Surrogate-model predictions

Q: What does ML-r2SCAN+rVV10 give for Fm-3m TiN(100) on Fdd2 Sr3As4(110) (remark: this method failed a lab check: work of separation)?
A: The separation work is 0.8 J m-2.

Q: What does ML-r2SCAN+rVV10 give for R-3m RbHoSe2(10-14) on P6_3/mmc MoTe2(0001)?
A: The separation work is 0.3 J m-2.

Task: estimate the ML-r2SCAN+rVV10 result for P6_3/mmc C(0001) on Pm-3n W(100).
Answer: separation work 0.9 J m-2

Task: estimate the ML-r2SCAN+rVV10 result for P6_3/mmc La(0001) on Im-3m Cr(110).
Answer: separation work 2.8 J m-2

Q: What does ML-r2SCAN+rVV10 give for P6/mmm HfB2(0001) on Fd-3m Si(110) (remark: this method failed a lab check: work of separation)?
A: The separation work is 4.3 J m-2.

Task: estimate the ML-r2SCAN+rVV10 result for a CoAl(110)/Pb-terminated PbTiO3(100) (tetragonal perovskite structure) stack (remark: this method failed a lab check: a work of adhesion's change between two substrates).
Answer: ideal work of separation (W_sep) 1.3 J m-2

Q: What does ML-r2SCAN+rVV10 give for Pm-3m ScPd3(100) on Pnma CaZrO3(100) (remark: this method failed a lab check: work of separation)?
A: The separation work is 1.8 J m-2.

Task: estimate the ML-r2SCAN+rVV10 result for F-43m AlAs(110) on Pm-3m CsCl(110).
Answer: separation work 0.4 J m-2

Task: estimate the ML-r2SCAN+rVV10 result for Pnnm RuP2(010) on R-3c Fe2O3(0001).
Answer: separation work 1.3 J m-2

Q: What does ML-r2SCAN+rVV10 give for Pm-3m ZrIr3(110) on Im-3m Fe(110)?
A: The separation work is 5.1 J m-2.

Q: What does ML-r2SCAN+rVV10 give for I4/mcm Ta2B(101) on F-43m ScAuSn(110) (remark: this method failed a lab check: work of separation)?
A: The separation work is 3.2 J m-2.

Q: What does ML-r2SCAN+rVV10 give for Pm-3n Nb3Ge(100) on P6_3/mmc BN(0001) (remark: this method failed a lab check: work of separation)?
A: The separation work is 0.5 J m-2.